Output of a DFT surrogate (not first-principles results):

ML-DFT-r2SCAN run on Ni6PH3 [Pmma] finished: bulk modulus B0 = 208 GPa
ML-r2SCANh run on Na3SbO4 [Cmcm] finished: predicted band-gap energy = 3.92 eV
ML-r2SCAN+rVV10 with HSE06 band edges run on Pd (111)/zircon-structured ZrSiO₄ (101) stack finished: Ec − EF at the interface = 3.82 eV
ML-r2SCAN+rVV10 with HSE06 band edges run on Ba (110)/scheelite-structured PbWO₄ (001) stack finished: Ec − EF at the interface = 0.59 eV
ML-DFT-r2SCAN run on tetragonal K₃Re(O₂)₄ [I-42m], at 300 kelvin finished: kL (no isotope scattering) = 0.69 W/mK
ML-DFT-r2SCAN run on tetragonal SrCu₁₂ [I4/mmm] finished: bulk modulus B0 = 118 GPa
ML-DFT-r2SCAN run on orthorhombic Nb₃Ir₅ [Fmm2] finished: plasma frequency ωp = 4.09 eV
ML-DFT-HSE06 run on ScTaO4 [P2/c], Zr on Sc's site (remark: further charges may be stable) finished: (0/-1) thermodynamic transition level above the valence band edge = 5.49 eV
ML-r2SCAN+U and HSE06 run on monoclinic Ba₆NiRu₂O₁₂ [C2/m] finished: static k value = 18.3
ML-DFT-r2SCAN run on trigonal Zn₂In₁₀Ga₁₅Co₉ [P3m1] finished: room-temperature resistivity = 45.3 μΩ-cm
ML-DFT-r2SCAN run on Rh [Fm-3m], dilute Al solute finished: solution energy relative to the elemental solute = -2.01 eV
ML-DFT-HSE06 run on monoclinic Na₄NiSi₂Se₆ [C2] finished: electronic dielectric constant = 4.84
ML-r2SCAN+U+rVV10 run on Mg2CrI6 [C2/m] finished: average electron effective mass = 2.8 m0
ML-DFT-r2SCAN run on a-Si₀.₅₂Ba₀.₁₇Sc₀.₁₆B₀.₁₅Ox (remark: a learned potential made the glass) finished: total dielectric constant (electronic + ionic) = 7.6
ML-r2SCAN+rVV10 run on MnPdO4 [I4mm], at 300 K finished: kL (no isotope scattering) = 50 W/mK
ML-DD-RSH-CAM run on triclinic InGa₃O₆ [P-1], In-site Zn (Zn_{In}) (remark: further charges may be stable) finished: (0/-1) thermodynamic transition level above the valence band edge = 2.16 eV
an ML model of the study of a defect (r2SCAN+rVV10, against HSE06's band edges) run on rhombohedral ZrS₂ [R-3m], interstitial Al (Alᵢ) (remark: further charges may be stable) finished: E_form (mid-gap Fermi level, growth conditions favoring the defect) = -0.83 eV
ML-r2SCAN with HSE06 band edges run on Nb₃In/InGaP₂ (110) metal-semiconductor junction (remark: this method failed a lab check) finished: Ec − EF at the interface = 0.80 eV
ML-HSE06 + spin-orbit coupling run on InGaAs (In content 81.25%)–InAlAs (In content 31.25%) heterointerface, coherently strained to (001)-oriented InP (remark: this method failed a lab check) finished: valence-band offset (In₀.₈₁₂₅Ga₀.₁₈₇₅As minus In₀.₃₁₂₅Al₀.₆₈₇₅As) = 0.37 eV
ML-DFT-HSE06 run on triclinic C₈H₇Br₃N₂O₃ [P-1], (010) facet, from the bulk band edges finished: ionization potential = 6.25 eV
ML-DFT-r2SCAN run on ScY on amorphous HfSiO4 with 2 O/nm² between them (remark: a learned potential made the glass; this method failed a lab check) finished: effective workfunction Φ_eff = 3.69 eV
ML-r2SCAN with HSE06 band edges run on Au3Cu on diamond(111) (remark: this method failed a lab check) finished: Ec − EF at the interface = 4.06 eV
ML-DFT-r2SCAN run on orthorhombic CsRb₅Te₃ [Pnma] finished: predicted band-gap energy = 2.21 eV
ML-DFT-r2SCAN run on rhombohedral MnAc₂HfS₆ [R3] finished: effective mass of holes = 2.89 m0
ML-DFT-r2SCAN run on ZnNa3 [Pm-3m], (221) surface finished: vacuum work function = 2.68 eV
ML-r2SCAN+U run on orthorhombic Rb₆MnTe₃Mo₂Se₁₂O₆ [Pccm] finished: predicted band-gap energy = 1.50 eV
an ML model of a dielectric-dependent hybrid + spin-orbit coupling run on Ca₀.₅Pb₀.₅Zr₀.₇₅Ti₀.₂₅O₃–PbHf₀.₇₅Ti₀.₂₅O₃ heterointerface, coherently strained to (001)-oriented KTa₀.₅Nb₀.₅O₃ (remark: this method failed a lab check) finished: conduction-band offset (PbHf₀.₇₅Ti₀.₂₅O₃ minus Ca₀.₅Pb₀.₅Zr₀.₇₅Ti₀.₂₅O₃) = -0.57 eV
ML-r2SCAN+rVV10 run on Mo (100) contact to 1L-MoSe₂ finished: unrelaxed work of separation W_sep = 2.01 J/m^2
ML-DFT-r2SCAN run on Ni2B on 4H-SiC(000-1) finished: energy per unit interface area = 1.70 J/m^2
ML-HSE06+D3 run on tetragonal Bi₂TeS₄ [I4/m] finished: enthalpy of formation = -0.17 eV per atom
ML-r2SCAN+rVV10 with HSE06 band edges run on BaMg₂P₂ (0001)/PbNiSb (110) (F-43m) heterointerface, lattice match 2 finished: valence-band offset (BaMg₂P₂ minus PbNiSb) = -0.56 eV
ML-r2SCAN with HSE06 band edges run on Ti2Ga on GaAs(110) (remark: this method failed a lab check) finished: Ec − EF at the interface = 0.43 eV